These calculated values have been blurred a little, so none is exact

sapphire (Al2O3), F on O's site next to N on O's site by approximate HSE06 -> binding energy (positive if they attract) (F_O(+1) + N_O(+1) → F_O–N_O(+2)) -0.12 eV